# Predictions of a model fitted to DFT for real and hypothetical materials

ML-r²SCAN run on CaFe2Si2 (Pnma), (001) facet finished: work function = 3.28 eV
ML-r²SCAN run on ScTiSnN (P63mc), (10-10) facet finished: work function = 3.49 eV
ML-r²SCAN run on LaB2As6 (Fmm2), (010) facet finished: work function = 4.67 eV
ML-r²SCAN run on Sc6RuN4 (I4/mmm), (114) facet finished: work function = 2.87 eV
ML-r²SCAN run on Sr6RuO12 (R-3), (21-34) surface finished: work function = 4.29 eV
ML-r²SCAN run on GaAl5 (P-3m1), (0001) facet finished: work function = 4.19 eV
ML-r²SCAN run on ThZr2Si2N (P4/mmm), (102) facet finished: work function = 3.49 eV
ML-r²SCAN run on EuSc3As2N2 (R-3m), (01-15) facet finished: work function = 3.80 eV
ML-r²SCAN+rVV10 run on ZrSc2Ge (P42/n), (111) facet finished: work function = 3.52 eV
ML-r²SCAN run on Ra3BiO (Pm-3m), (110) facet finished: work function = 2.32 eV
ML-r²SCAN run on BaAg5In (Pnma), (001) facet finished: work function = 3.20 eV
ML-r²SCAN run on ScSn2 (P6/mmm), (21-30) facet finished: work function = 3.99 eV